Machine-learning estimates, not calculations

α-Al2O3, Ag in place of one Al atom next to a Ge atom occupying an Al site; estimated HSE06; energy released by the reaction Ag_Al(0) + Ge_Al(+1) → Ag_Al–Ge_Al(+1): 0.31 eV